Estimated by a model fitted to DFT

- Pnnm Pd2B(110) on P42/mnm RuO2(100): surrogate r2SCAN+rVV10 ideal work of separation 1.35 J/m^2
- I4/mmm NbPd3(112) on I4/m Nb5Te4(110): surrogate r2SCAN+rVV10 ideal work of separation 2.01 J/m^2